Estimates, from a fitted model

# ML-estimated refractive index; ML-estimated volume per atom V₀ [Å^3]; ML-estimated enthalpy of formation from the elements [eV/atom]; ML-estimated band-gap energy [eV]
barium sodium tantalum oxide Ba4NaTa3O12, 2.08, 14.27, -3.25, 4.20
rubidium europium fluoride Rb3EuF6, 1.38, 21.1, -3.42, 4.76
BaSm9Sb3N2O15, 2.17, 16.72, -2.96, 2.62
gadolinium cerium nitride Gd0.9Ce0.1N [Fm-3m], 2.85, 15.55, -1.76, 1.22
Ca0.8Sr0.2MgGe2O6, 1.77, 11.98, -2.59, 5.37
GdISe [Pmmn], 2.37, 35.0, -1.90, 3.05
yttrium rhodium oxide YRhO3, 2.72, 11.33, -2.50, 1.83
H3P, 1.71, 13.85, 0.02, 6.22
lead magnesium fluoride Pb0.98Mg0.02F2 [Fm-3m], 1.79, 17.35, -2.38, 5.73
F15I3Sr5Zr2, 1.65, 19.37, -3.70, 4.35
MgGeAs2, 3.24, 24.3, -0.34, 1.49
strontium calcium oxide SrCa5O6, 1.84, 14.39, -3.25, 6.36
cesium lithium lead fluoride Cs0.9Li0.1PbF3, 1.66, 20.9, -2.61, 4.58
F3H4NNi, 1.49, 8.33, -1.37, 4.79
Al1.96V0.04O3, 1.77, 8.84, -3.43, 4.43
LiO6Si2Y, 1.68, 11.76, -3.33, 7.59
aluminum scandium nitride Al0.56Sc0.44N, 2.38, 11.21, -1.82, 4.18
thulium lead oxide Tm2Pb2O7, 2.26, 13.32, -2.35, 2.83
Ag3ISe, 2.81, 24.2, -0.19, 0.74
BaMoO5Si, 1.48, 13.75, -2.82, 1.25